| Formula | Theory | Remark | Elastic modulus (E) [GPa] |
|---|---|---|---|
| amorphous H44C29Si27 at 1.573 g/cm³ | ML-r2SCAN+rVV10 | a learned potential made the glass | 56 |